Estimated by a model fitted to DFT

ZnF₂(100) [P4₂/mnm] deposited on NaH(100) [Fm3̄m] | surrogate r2SCAN+rVV10 | work of interfacial separation: 0.5 J/m^2
Be(0001) on Ta-ended Ta2B(001) (CuAl2 structure) | surrogate r2SCAN+rVV10 (remark: this method has passed no lab check, and failed one on pairs that react) | work of separation (WoS): 4.1 J/m^2
Zn(0001) [P6₃/mmc] deposited on V₃S(100) [I4̄2m] | surrogate r2SCAN+rVV10 | work of interfacial separation: 2.3 J/m^2
Ir₂Si(001) [Pnma] deposited on YSi₂(101) [I4₁/amd] | surrogate r2SCAN+rVV10 | work of interfacial separation: 3.5 J/m^2
Cu₃Al(001) [Pmmn] deposited on YSi₂(101̄1) [P6/mmm] | surrogate r2SCAN+rVV10 | work of interfacial separation: 2.3 J/m^2
HfB₂(0001) [P6/mmm] deposited on KTbS₂(0001) [R3̄m] | surrogate r2SCAN+rVV10 (remark: this method failed a lab check: work of separation) | work of interfacial separation: 0.7 J/m^2
Fm-3m Pb(111) on F-43m ScNiSb(110) | surrogate r2SCAN+rVV10 (remark: this method failed a lab check: work of separation) | work of interfacial separation: 1.3 J/m^2
P63/mmc NiAs(10-10) on Fd-3m Ca2Ta2O7(110) | surrogate r2SCAN+rVV10 (remark: this method failed a lab check: work of separation) | work of interfacial separation: 0.5 J/m^2